Surrogate-model predictions

a cubic Ir (110)/cubic FeNi₃ (110) junction was studied in ML-estimated r2SCAN+rVV10, where its work of separation equals 4.91 J/m2.

a cubic PdGa (100)/hexagonal Hf (101̄0) junction was studied in ML-estimated r2SCAN+rVV10, where its work of separation equals 3.8 J/m2.

a cubic Nb₃Te (110)/cubic In₂O₃ (110) junction was studied in ML-estimated r2SCAN+rVV10 (remark: this method failed a lab check: work of separation), where its work of separation equals 3.59 J/m2.

a tetragonal ZnGa₂Te₄ (001)/cubic InP (110) junction was studied in ML-estimated r2SCAN+rVV10, where its work of separation equals 0.78 J/m2.

Within ML-estimated r2SCAN+rVV10, a cubic NdHg (111)/cubic BaSe (100) junction (remark: this method failed a lab check: work of separation) is found to have a work of separation of 0.73 J/m2.

a tetragonal Mo₅Si₃ (110)/cubic YbHg (111) junction was studied in ML-estimated r2SCAN+rVV10, where its work of separation equals 2.4 J/m2.

Within ML-estimated r2SCAN+rVV10, a cubic MgSc₂S₄ (100)/tetragonal Sr₂ZnN₂ (001) junction is found to have a work of separation of 0.99 J/m2.

Within ML-estimated r2SCAN+rVV10, Im-3m Li(111) on P-6m2 TaN(11-20) is found to have a work of separation of 2.64 J/m2.

Within ML-estimated r2SCAN+rVV10, a cubic Ir (111)/monoclinic GdTaO₄ (010) junction (remark: this method failed a lab check: work of separation) is found to have a work of separation of 1.04 J/m2.

Within ML-estimated r2SCAN+rVV10, a tetragonal FePt (100)/TiO₂ (100) [P4₂/mnm] junction (remark: this method failed a lab check: work of separation) is found to have a work of separation of 1.37 J/m2.

a hexagonal Nb₃Se₄ (101̄0)/tetragonal Pt₂Si (100) junction was studied in ML-estimated r2SCAN+rVV10, where its work of separation equals 1.61 J/m2.

a hexagonal Zr (101̄1)/cubic InTe (110) junction was studied in ML-estimated r2SCAN+rVV10, where its work of separation equals 2.41 J/m2.

Within ML-estimated r2SCAN+rVV10, an orthorhombic CrB (021)/cubic CuAu₃ (111) junction is found to have a work of separation of 3.82 J/m2.

an orthorhombic ScGe (001)/tetragonal Ta₂B (211) junction was studied in ML-estimated r2SCAN+rVV10, where its work of separation equals 3.07 J/m2.

Within ML-estimated r2SCAN+rVV10, a cubic Ag (110)/trigonal Nd₂O₂Se (0001) junction (remark: this method failed a lab check: work of separation) is found to have a work of separation of 0.86 J/m2.

Within ML-estimated r2SCAN+rVV10, a cubic Pt (100)/hexagonal WN (0001) junction is found to have a work of separation of 6.28 J/m2.

Within ML-estimated r2SCAN+rVV10, an orthorhombic Ti₂Se (100)/tetragonal Fe₂B (001) junction is found to have a work of separation of 4.12 J/m2.

P21/c Pd7Se2(001) on P63/mmc Ti2GaN(0001) was studied in ML-estimated r2SCAN+rVV10, where its work of separation equals 4.33 J/m2.

Within ML-estimated r2SCAN+rVV10, Pm-3n V3Ge(100) on Pnma Co2Si(001) is found to have a work of separation of 4.43 J/m2.

a cubic KZnF₃ (110)/cubic La₂O₃ (110) junction was studied in ML-estimated r2SCAN+rVV10, where its work of separation equals 0.85 J/m2.

an orthorhombic NaAlF₄ (010)/orthorhombic CdP₂ (100) junction was studied in ML-estimated r2SCAN+rVV10, where its work of separation equals 0.28 J/m2.

Fm-3m Th(111) on F-43m CdTe(110) was studied in ML-estimated r2SCAN+rVV10 (remark: this method failed a lab check: work of separation), where its work of separation equals 1.52 J/m2.

a tetragonal CuAl₂ (101)/orthorhombic CaAg (010) junction was studied in ML-estimated r2SCAN+rVV10, where its work of separation equals 1.98 J/m2.

Within ML-estimated r2SCAN+rVV10, Ni(001) on Bi2O3(010) (bismite structure) (remark: this method failed a lab check: a work of adhesion's change between two substrates) is found to have a work of separation of 1.34 J/m2.

Within ML-estimated r2SCAN+rVV10, a hexagonal SrPd₅ (101̄0)/cubic LiGa (100) junction is found to have a work of separation of 3.42 J/m2.

Fd-3m Ge(111) on C2/m Y2Si2O7(110) was studied in ML-estimated r2SCAN+rVV10, where its work of separation equals 0.81 J/m2.

Within ML-estimated r2SCAN+rVV10, a cubic PtAl (100)/orthorhombic P (010) junction (remark: this method failed a lab check: work of separation) is found to have a work of separation of 1.11 J/m2.

a cubic BaF₂ (111)/hexagonal Li₃P (101̄0) junction was studied in ML-estimated r2SCAN+rVV10, where its work of separation equals 0.74 J/m2.

Within ML-estimated r2SCAN+rVV10, a film of Mg (0001) on RuO₂ (101) (remark: this method has passed no lab check, and failed one on pairs that react) is found to have a work of separation of 3.17 J/m2.

a tetragonal Hf₂Ge (101)/trigonal MgO₂H₂ (0001) junction was studied in ML-estimated r2SCAN+rVV10 (remark: this method failed a lab check: work of separation), where its work of separation equals 0.73 J/m2.

Within ML-estimated r2SCAN+rVV10, Pnma LaAsTe(100) on I4/mmm XeF2(101) is found to have a work of separation of 2.23 J/m2.

Within ML-estimated r2SCAN+rVV10, a cubic TiN (100)/orthorhombic TaB (111) junction is found to have a work of separation of 2.25 J/m2.